Nb$_{0.8}$O$_{0.2}$C$_{0.964}$    ML-estimated Poisson ratio    0.26
Al$_{6}$P    ML-estimated Poisson ratio    0.28